Estimated by a model fitted to DFT

estimated r²SCAN+rVV10 gives YFeO3(110) grown on GdScO3(110) an ideal work of separation of 3.96 J m⁻².
estimated r²SCAN+rVV10 gives Hf5Ge3(10-10) grown on NiSi2(110) an ideal work of separation of 3.73 J m⁻².